Q: What does ML-r²SCAN give for the CaV5 (103) surface [No. 123]?
A: The surface energy is 1.5 J/m^2.

Task: estimate the ML-r2SCAN with HSE06 band edges result for O-terminated diamond(001) covered by CrB (remark: this method failed a lab check).
Answer: n-type barrier height 3.1 eV

Task: estimate the ML-r2SCAN+rVV10 with HSE06 band edges result for Sr(111) on GeO2(0001) (quartz structure).
Answer: n-type barrier height 0.3 eV

Q: What does ML-r2SCAN+rVV10 give for the Al3CuPN5 (100) surface [No. 62]?
A: The surface energy is 2.2 J/m^2.

Task: estimate the ML model of a dielectric-dependent hybrid with spin–orbit coupling result for Ca0.5Pb0.5Zr0.5Hf0.5O3/BaSnO3 on Ca0.5Pb0.5Sn0.5Ti0.5O3(001) (remark: this method failed a lab check).
Answer: valence band lineup (Ca0.5Pb0.5Zr0.5Hf0.5O3 measured from BaSnO3) 1.8 eV

Q: What does ML-r²SCAN give for Re2TlKO8 [No. 4]?
A: The hole effective mass m_h* is 7 m_e.

Q: What does ML-r2SCAN+U give for TiTlF5 [No. 74]?
A: The predicted band gap is 3.5 eV.

Q: What does ML-r²SCAN give for the (120) surface of CaHg8Cd7O16 [C2/m]?
A: The ionization potential (IP) is 5.2 eV.

Task: estimate the ML-r²SCAN result for AgY3O6 [No. 2].
Answer: CBM effective mass 1.8 m_e

Task: estimate the ML model of a dielectric-dependent hybrid with spin–orbit coupling result for the β-Al0.75Ga1.25O3–β-Al0.5In0.5GaO3 heterointerface, pseudomorphic on β-Ga2O3(−201) (remark: this method failed a lab check).
Answer: conduction band lineup (β-Al0.5In0.5GaO3 measured from β-Al0.75Ga1.25O3) -0.5 eV

Task: estimate the ML-r2SCAN+U result for MoCo5SeO12 [No. 31].
Answer: E_form -1.3 eV atom⁻¹

Q: What does ML-r2SCAN+rVV10 with HSE06 band edges give for W2C(010) [Pbcn]/BN(100) [F-43m], coincidence cell 2 (remark: this method failed a lab check)?
A: The n-type barrier height is 3.1 eV.

Q: What does ML-r²SCAN give for HfZnMg [No. 129]?
A: The compression modulus is 74 GPa.

Task: estimate the ML-r2SCAN+U result for TaRhNi4O8 [No. 71].
Answer: predicted band gap 1.6 eV

Q: What does ML-r²SCAN give for In and Pt on each other's sites in In9Pt4La11 [No. 65] (charge: 0)?
A: The defect formation energy E_form of a closely spaced antisite pair is 1.0 eV.

Q: What does ML-r²SCAN give for a neutral tantalum vacancy defect in Ni2TaZr3 [No. 42] (Ta-rich limit)?
A: The energy of formation is 2.5 eV.